At the ML-r²SCAN level, SrRhTeO6 (P312) shows an electron effective mass of 10.3 m_e. At the ML-HSE06 + SOC level, the ZnTe₀.₃₁₂₅S₀.₆₈₇₅–Ga₀.₁₂₅Al₀.₈₇₅As heterointerface, strained to GaAs (001) (remark: this method failed a lab check) shows a conduction band offset (Al₀.₈₇₅Ga₀.₁₂₅As relative to ZnS₀.₆₈₇₅Te₀.₃₁₂₅) of 0.14 eV.